Machine-learning estimates, not calculations

Compound & Space group & System & Method & Remark & Result \\
\hline
monoclinic gallium oxide & - & pair made of substitutional silver on the gallium site and a gallium interstitial & ML-HSE & shallow levels aren't counted & (+2/+1) CTL below the CBM 3.38 eV \\
monoclinic hafnium oxide & P2₁/c & pair made of substitutional niobium on the hafnium site and copper at an interstitial site & ML-predicted HSE & shallow levels aren't counted & (+2/+1) CTL above the VBM 3.43 eV \\
wurtzite GaN & P63mc & C on Ga's site next to Hf on Ga's site & surrogate HSE & shallow levels aren't counted & (+1/0) CTL above the VBM 3.02 eV \\
ZrO2 & P42/nmc & Ca migration by the vacancy mechanism, tetragonal, on Zr's site, paired with a vacancy of Zr, charge -6 & ML-estimated HSE & - & migration barrier 2.95 eV \\
ordered crystalline IGZO & P2/m & phosphorus diffusing interstitially, q = +1 & ML-predicted r²SCAN & - & migration barrier 1.24 eV \\
HfZrO4 & Pc & Ag on Zr's site next to Te on O's site, an ordered alloy & ML-predicted HSE & - & pair binding energy for Ag(Zr) (q = -1) + Te(O) (q = +6) → (Ag(Zr)–Te(O)) (q = +5) (isolated defects minus complex) 3.83 eV \\
4H-silicon carbide & - & pair made of substitutional chlorine on the carbon site and substitutional tin on the carbon site & estimated HSE & - & pair binding energy for Cl(C) (q = +1) + Sn(C) (q = 0) → (Cl(C)–Sn(C)) (q = +1) (isolated defects minus complex) 0.22 eV \\
rutile germanium dioxide & P4₂/mnm & pair made of beryllium at an interstitial site and nitrogen at an interstitial site & ML-HSE & shallow levels aren't counted & (+4/+3) CTL above the VBM 0.16 eV \\